Formula; Symmetry; Case; Theory; Remark; Result
rhombohedral In3Zn22Sc12Mg9Nd2; R-3m; -; ML-r2SCAN; -; formation energy from the elements -0.34 eV per atom
rhombohedral Al5BO5; R3; -; ML-r2SCAN; -; directionally averaged lattice thermal conductivity κl at 300 K for a monoisotopic composition (Peierls–Boltzmann equation, r2SCAN) 28.6 W m-1 K-1
orthorhombic AgNa2I3 (silver sodium iodide); Pnma; (001) facet; ML-r2SCAN; -; IP 5.99 eV
Ba3As2O8(01-12)/SrP(10-10); -; -; ML-r2SCAN+rVV10; this method failed a lab check; work of separation (WoS) 1.08 J m-2